Machine-learning estimates, not calculations

Hf2Si (101)/Ru2Si (001) by ML-r²SCAN+rVV10 -> work of separation 4.6 J/m^2
BaO (100)/trigonal Si3N4 (10-10) by ML-r²SCAN+rVV10 -> work of separation 2.6 J/m^2
ScPtSb (110)/ZnSnSb2 (110) by ML-r²SCAN+rVV10 -> work of separation 1.8 J/m^2
Co2Al9 (101)/Ti2GaC (0001) by ML-r²SCAN+rVV10 -> work of separation 4.2 J/m^2
V3Si (110)/IrP3 (110) by ML-r²SCAN+rVV10 (remark: this method failed a lab check: work of separation) -> work of separation 4.8 J/m^2
Fm-3m YH2(111) on P63/mmc Ti2AlC(0001) by ML-r²SCAN+rVV10 -> work of separation 2.3 J/m^2
Co2Si (101)/CaAgAs (10-10) by ML-r²SCAN+rVV10 (remark: this method failed a lab check: work of separation) -> work of separation 2.9 J/m^2
Pm-3m SrMg(100) on P-6m2 NbN(10-12) by ML-r²SCAN+rVV10 -> work of separation 3 J/m^2
tetragonal YSi2 (103)/Cu2HgSiSe4 (010) by ML-r²SCAN+rVV10 (remark: this method failed a lab check: work of separation) -> work of separation 0.7 J/m^2
Pm-3m LaB6(111) on P63/mmc CuS(0001) by ML-r²SCAN+rVV10 -> work of separation 1.3 J/m^2
CaCO3 (10−14)–Cu (111) interface by ML-r²SCAN+rVV10 (remark: this method failed a lab check: a work of adhesion's change between two substrates) -> work of separation 0.6 J/m^2
V2AlC (0001)/NbIr (110) by ML-r²SCAN+rVV10 -> work of separation 5.6 J/m^2
C2/m NbSb2(20-1) on Fm-3m Rb2SnCl6(100) by ML-r²SCAN+rVV10 (remark: this method failed a lab check: work of separation) -> work of separation 0.2 J/m^2
PdHg (111)/CuGaS2 (101) by ML-r²SCAN+rVV10 (remark: this method failed a lab check: work of separation) -> work of separation 1.2 J/m^2
Fm-3m KBr(100) on R-3 Y6WO12(01-12) by ML-r²SCAN+rVV10 -> work of separation 0.7 J/m^2
LaS (100)/Cr3C2 (100) by ML-r²SCAN+rVV10 -> work of separation 2.2 J/m^2